# Surrogate-model predictions for real and hypothetical materials

ML-r2SCAN run on Ni56Nb44 glass (remark: a learned potential made the glass) finished: volumetric mass density = 8.8 g/cc